Rough figures, taken from calculations and perturbed at random

approximate HSE06 run on monoclinic HfO2, V_O-V_O complex finished: transition level above valence band (-2/-3) = 5.6 eV